# Learned estimates of DFT results for materials that may not exist (not first-principles results)

| Compound | Space group | System | Method | Remark | Result |
|---|---|---|---|---|---|
| As5Mn2O16 | P2/c, No. 13 | - | ML-r²SCAN+U | - | effective mass of electrons 8 m_e |
| zinc phosphorus trisulfide (Zn2P2S6) | C2/m, No. 12 | chlorine on the sulfur site, under the most favorable growth conditions for the defect | ML-r²SCAN+rVV10 with HSE06 band edges | further charges may be stable | formation energy with the Fermi level at midgap 1.3 eV |
| nickel(001)/tungsten disilicide (101) (molybdenum disilicide type) stack | - | - | ML-r²SCAN+rVV10 | this method failed a lab check | work of separation 4.5 J/m^2 |
| crystalline CoWN2 on amorphous Al2O3 with 4.5 O/nm² between them | - | - | ML-r²SCAN | a learned potential made the glass; this method failed a lab check | WF_eff 5.2 eV |
| glassy Si0.6Ba0.32Zn0.08O0.64N0.64 | - | - | ML-r²SCAN+rVV10 | a learned potential made the glass | mass density 4.1 g/cc |
| glassy Al0.62Si0.3Ba0.08O0.71N0.6 | - | - | ML-r²SCAN with HSE06's shift | a learned potential made the glass; this method failed a lab check | predicted optical band gap E_g from the Tauc plot 4.7 eV |
| Mn3Sb | C2/c, No. 15 | - | ML-r²SCAN | - | predicted band-gap energy 0.0 eV |
| cubic lithium chloride (100)/monoclinic vanadium pentoxide (001) junction | - | - | ML-r²SCAN+rVV10 with HSE06 band edges | - | barrier height for holes going from LiCl to V2O5 1.6 eV |